Predictions of a model fitted to DFT for real and hypothetical materials (not simulated directly).

## HfMg3O5 (space group Pmma, #51), (201) surface plane
ML-DFT-r2SCAN results
valence band maximum below the vacuum level: 5.57 eV

## Mg7Lu5Os4O24 (space group P1)
ML-DFT-r2SCAN results
predicted VBM–CBM gap: 0.33 eV